| compound | symmetry | system | theory | remark | result |
|---|---|---|---|---|---|
| cubic silver (Ag) | #225 | dilute W impurity | ML-r²SCAN | - | dissolution energy from the elemental solute 3.40 eV |
| interface of In0.0625Al0.9375N with In0.125Al0.125Ga0.75N (substrate: In0.0625Ga0.9375N(0001)) | - | - | ML-HSE06 + spin-orbit coupling | this method failed a lab check | conduction band discontinuity ΔEc (positive if higher in In0.125Al0.125Ga0.75N) -1.19 eV |
| orthorhombic Lu2NiO4 | #66 | - | ML-HSE06, on the structure from r²SCAN | - | high-frequency dielectric constant (HSE06) 4.08 |
| thulium nitride (100)/copper (111), lattice match 2 | - | - | ML-r²SCAN+rVV10 | this method failed a lab check | ideal work of separation 1.73 J m⁻² |
| tetragonal Sc2AgGa2 (100) | #127 | - | ML-r²SCAN | - | workfunction 3.75 eV |
| rhombohedral magnesium titanate (MgTiO3) | #148 | - | ML-HSE | - | electronic part of the relative permittivity (εel) 4.09 |
| hexagonal AgAu3Zn5 | #193 | - | ML-r²SCAN | - | shear modulus G 25.7 GPa |
| glassy Ni49Zr39B12 | - | - | ML-r²SCAN | a learned potential made the glass; the modulus is about 15% above a fully relaxed glass's | elastic modulus 104 GPa |
| rhombohedral CdTiI6 | #146 | - | ML-HSE | - | predicted band gap 1.79 eV |
| triclinic K2Na3Ga10Cu5Te10Se10 | #2 | evaluated at temperature T = 300 K | ML-r²SCAN+rVV10 | - | lattice contribution to thermal conductivity in the isotopically pure limit 0.54 W m⁻¹ K⁻¹ |
| RhInBi | Fmmm | - | ML-r²SCAN, from the Fermi surface | - | direction-averaged plasma frequency 4.21 eV |
| trigonal V3AgTeSe6O5 | #163 | - | ML-r²SCAN+U | - | formation energy -1.16 eV/atom |